glassy Ge62Se30Ga8; ML-r2SCAN+rVV10 (remark: a learned potential made the glass); formation energy: -0.05 eV/atom
LaPt5 on CdTe(001); ML-r2SCAN with HSE06 band edges (remark: this method failed a lab check); electron barrier: 0.35 eV
glassy ZrO2-La2O3-B2O3 (molar ratio 65.8:23.5:10.7); ML-r2SCAN with HSE06's shift (remark: a learned potential made the glass; this method failed a lab check); estimated Tauc gap: 5.28 eV
SrF2 (space group #225), interstitial H (H_i), in the growth environment that most promotes this defect; ML-r2SCAN with HSE06 band edges (remark: further charges may be stable); formation energy with Fermi level in mid gap: 1.65 eV
Nb(110) deposited on MoB2(10−14) (rhombohedral MoB2 structure); ML-r2SCAN+rVV10 (remark: this method failed a lab check); work of separation: 4.60 J/m²
LiMg2CoFeS5 (space group #1), 300 K; ML-r2SCAN+rVV10; isotopically pure lattice thermal conductivity: 8.5 W/(m K)
Zn2PtS4 (space group #12); ML-HSE06; estimated band gap: 1.22 eV
GdZrO4 (space group #1), diffusion of interstitial Gd, ion charge: 2, path: the easiest; ML-HSE06 on a learned potential's paths; migration barrier: 1.23 eV